Machine-learning estimates, not calculations

{"formula": "monoclinic HfO2", "sg": "P21/c, No. 14", "case": "aluminum–vacancy defect pair (AlHf–VHf)", "xc": "ML-predicted hybrid DFT (HSE06)", "binding energy (neutral pair from neutral constituents, isolated defects minus complex) [eV]": 1.17}